Estimates from a network trained on simulations for materials that may not exist (not calculations):

With ML-r²SCAN, we obtain for Ga2ZnSc8 [No. 12] a unscreened plasma energy of free electrons of 1.56 eV.

Calculations on Y7ThN8 [P4/mmm] with ML-r²SCAN yield a unscreened plasma energy of free electrons of 3.69 eV.

With ML-r²SCAN, we obtain for PtAu2Y [No. 225] a unscreened plasma energy of free electrons of 6.20 eV.

With ML-r²SCAN, we obtain for Ga3Cu2Ba [No. 63] a unscreened plasma energy of free electrons of 2.95 eV.

With ML-r²SCAN, we obtain for LiSc3Zn11Cu3 [Cmcm] a unscreened plasma energy of free electrons of 4.19 eV.

With ML-r²SCAN, we obtain for Ba6Pd2PtAu [R3] a unscreened plasma energy of free electrons of 2.10 eV.

With ML-r²SCAN, we obtain for Bi2Cd2ZnMg [No. 44] a unscreened plasma energy of free electrons of 3.12 eV.

With ML-r²SCAN, we obtain for La6Au5Zn [Immm] a unscreened plasma energy of free electrons of 4.24 eV.

With ML-r²SCAN, we obtain for In4Y3Si6Ge2 [No. 156] a unscreened plasma energy of free electrons of 3.40 eV.

Calculations on Ga6Pt3Ca2 [No. 189] with ML-r²SCAN yield a unscreened plasma energy of free electrons of 4.50 eV.

With ML-r²SCAN, we obtain for NbBe2TaSi2 [No. 194] a unscreened plasma energy of free electrons of 3.17 eV.

Calculations on V2TaIn [Immm] with ML-r²SCAN yield a unscreened plasma energy of free electrons of 2.55 eV.

Calculations on O2TaAu [No. 123] with ML-r²SCAN yield a unscreened plasma energy of free electrons of 3.88 eV.

Calculations on Ga6Pd4Y5 [No. 71] with ML-r²SCAN yield a unscreened plasma energy of free electrons of 3.18 eV.

With ML-r²SCAN, we obtain for GaLi6Y12 [No. 204] a unscreened plasma energy of free electrons of 1.21 eV.

Calculations on Ti4Bi2Ni [I-42d] with ML-r²SCAN yield a unscreened plasma energy of free electrons of 1.26 eV.

Calculations on Ga2Cu3Ba [No. 12] with ML-r²SCAN yield a unscreened plasma energy of free electrons of 3.82 eV.

With ML-r²SCAN, we obtain for In18Al6Mg24CaSr3 [No. 71] a unscreened plasma energy of free electrons of 3.73 eV.

Calculations on Pd3Sn3Sc4Y8Se3 [No. 10] with ML-r²SCAN yield a unscreened plasma energy of free electrons of 1.91 eV.

With ML-r²SCAN, we obtain for AlZr10SiGe4 [No. 99] a unscreened plasma energy of free electrons of 2.81 eV.

With ML-r²SCAN, we obtain for In2Ti5Ca [No. 55] a unscreened plasma energy of free electrons of 1.99 eV.

With ML-r²SCAN, we obtain for Mg4GaFe2Pb [P4mm] a unscreened plasma energy of free electrons of 4.21 eV.

With ML-r²SCAN, we obtain for BaSr2Ga2Ru3 [P63/mmc] a unscreened plasma energy of free electrons of 2.87 eV.

With ML-r²SCAN, we obtain for Ti3HfLu2N6 [No. 12] a unscreened plasma energy of free electrons of 5.13 eV.

Calculations on Pd6MgAs3P [No. 187] with ML-r²SCAN yield a unscreened plasma energy of free electrons of 3.82 eV.

With ML-r²SCAN+rVV10, we obtain for SnNiSc [No. 62] a unscreened plasma energy of free electrons of 3.62 eV.

Calculations on HfCl5Zr4 [P4/mmm] with ML-r²SCAN yield a unscreened plasma energy of free electrons of 2.47 eV.

Calculations on Fe6RhIr5 [Cmmm] with ML-r²SCAN yield a unscreened plasma energy of free electrons of 3.15 eV.

Calculations on AuAg2Al3Mg3LaCa2 [No. 160] with ML-r²SCAN yield a unscreened plasma energy of free electrons of 3.84 eV.

With ML-r²SCAN, we obtain for BeW6V2 [No. 26] a unscreened plasma energy of free electrons of 4.64 eV.

Calculations on Al6Co5Fe [No. 65] with ML-r²SCAN yield a unscreened plasma energy of free electrons of 3.76 eV.

Calculations on Co3Sc [No. 71] with ML-r²SCAN yield a unscreened plasma energy of free electrons of 4.14 eV.